Q: What does ML-r2SCAN give for Sc2TiMoO8(112) (Cmmm, No. 65) (from the bulk band edges)?
A: The E_vac − E_VBM is 7.22 eV.

Task: estimate the ML-HSE06 result for CsZrSe2F(111) (P21/m, No. 11) (from the bulk band edges).
Answer: E_vac − E_VBM 5.48 eV